Surrogate-model predictions for materials that may not exist:

We ran ML-HSE06 + SOC on Ge0.90625Sn0.09375/Al0.125Ga0.875P on ZnS0.4Te0.6(110) (remark: this method failed a lab check) and found that its valence-band edge of Ge0.90625Sn0.09375 above that of Al0.125Ga0.875P is 0.95 eV.